# A fitted model's guesses for materials that may not exist

crystal, symmetry, case, method, remark, result
Li6Mn2O7, P-1, at 300 K, ML-r²SCAN+U, -, isotopically pure lattice thermal conductivity 7.9 W/(m K)
amorphous Hf61Ti33Te6 oxide, -, -, ML-r²SCAN+rVV10, a learned potential made the glass, density 7.51 g/cm³
tetragonal CuHgZnAlS4, I-4, temperature: 300, ML-r²SCAN, -, mean lattice thermal conductivity with one isotope of each element at 300 K by the Boltzmann equation in r2SCAN 2.48 W/(m K)
BL O2Te3, -, -, ML-r²SCAN+rVV10, this method failed a lab check, work of separation 0.388 J/m²
tetragonal Mg2AgAu4Ga3, P-4m2, -, ML-r²SCAN, -, plasma frequency 6.10 eV
monoclinic Cs4Al2TaNbO10, Pm, (101) surface plane, ML-r²SCAN, -, surface energy 0.66 J/m²
orthorhombic Ho2Sc3CrGa3O11, Pnma, gallium interstitial (Ga_i), ML-r²SCAN with HSE06 band edges, further charges may be stable; 4f levels left out, transition level above valence band (0/-1) 2.06 eV
W, Im-3m, dilute Sc solute, ML-r²SCAN, -, heat of solution from its element 0.17 eV
rhombohedral Yb2Ni7, R-3m, (0001) surface plane, ML-r²SCAN, -, surface energy 1.76 J/m²
ZrO2 covered by W3Sr, -, -, ML-r²SCAN, a learned potential made the glass, unrelaxed work of separation 2.54 J/m²
trigonal Sr24Ti5WO36, P-3, -, ML-HSEsol, -, predicted band gap 1.23 eV
amorphous Al0.5Si0.24Zr0.14Hf0.12O0.751N0.666, -, -, ML-r²SCAN, a learned potential made the glass, static dielectric constant 12.8